Ima2 Ca2Ga2O5 (010) on top of Fm-3m Cs2SnCl6 (110) | ML-r2SCAN+rVV10 with HSE06 band edges | VBO (film relative to the substrate): 1.88 eV
RuSr on amorphous HfO2 with 4.5 O/nm² between them | ML-DFT-r2SCAN (remark: a learned potential made the glass) | work of separation W_sep without relaxation: 2.72 J m-2